Task: estimate the ML-r2SCAN result for ZnGa2SnP4 (space group I-42m) (remark: without LO-TO splitting).
Answer: highest optical phonon frequency at Γ 375 1/cm

Q: What does ML-r2SCAN give for monoclinic RbLiTiCuF8 (space group Pm) (remark: without LO-TO splitting)?
A: The highest optical phonon frequency at Γ is 656 1/cm.

Task: estimate the ML-r2SCAN+rVV10 result for BaAg2SiSe3Te (space group P1) (remark: without LO-TO splitting).
Answer: highest optical phonon frequency at Γ 420 1/cm

Task: estimate the ML-r2SCAN result for rhombohedral Y3O3Se (space group R-3) (remark: without LO-TO splitting).
Answer: highest optical phonon frequency at Γ 496 1/cm

Task: estimate the ML-r2SCAN result for orthorhombic Sr4MgSi2N6 (space group Fddd) (remark: without LO-TO splitting).
Answer: highest optical phonon frequency at Γ 898 1/cm

Q: What does ML-r2SCAN+rVV10 give for C12H8MnFe10 (space group P-1) (remark: without LO-TO splitting)?
A: The highest optical phonon frequency at Γ is 2488 1/cm.

Task: estimate the ML-r2SCANh result for tetragonal BeMgGe2P4 (space group I-4) (remark: without LO-TO splitting).
Answer: highest optical phonon frequency at Γ 514 1/cm

Task: estimate the ML-r2SCAN result for orthorhombic NaSi2N3 (space group Cmc2_1) (remark: without LO-TO splitting).
Answer: highest optical phonon frequency at Γ 1099 1/cm

Q: What does ML-r2SCAN give for triclinic Dy2Cd3Ag3S5Cl5 (space group P-1) (remark: without LO-TO splitting)?
A: The highest optical phonon frequency at Γ is 346 1/cm.

Task: estimate the ML-HSE06 result for monoclinic Na3TePd2C8 (space group Pm) (remark: without LO-TO splitting).
Answer: highest optical phonon frequency at Γ 1962 1/cm

Task: estimate the ML-r2SCAN result for hexagonal ScGaO3 (space group P6_3/mmc) (remark: without LO-TO splitting).
Answer: highest optical phonon frequency at Γ 730 1/cm

Q: What does ML-r2SCAN give for SrWON2 (space group Pca21) (remark: without LO-TO splitting)?
A: The highest optical phonon frequency at Γ is 1038 1/cm.

Task: estimate the ML-r2SCAN+rVV10 result for rhombohedral CdInPSe (space group R3m) (remark: without LO-TO splitting).
Answer: highest optical phonon frequency at Γ 300 1/cm

Task: estimate the ML-r2SCAN result for hexagonal ZrCoRu (space group P-62m) (remark: without LO-TO splitting).
Answer: highest optical phonon frequency at Γ 268 1/cm

Task: estimate the ML-r2SCANh result for orthorhombic cesium ferrate (space group Pnma) (remark: without LO-TO splitting).
Answer: highest optical phonon frequency at Γ 919 1/cm

Q: What does ML-r2SCAN+rVV10 give for monoclinic SrSi(PO4)2 (space group C2/m) (remark: without LO-TO splitting)?
A: The highest optical phonon frequency at Γ is 1224 1/cm.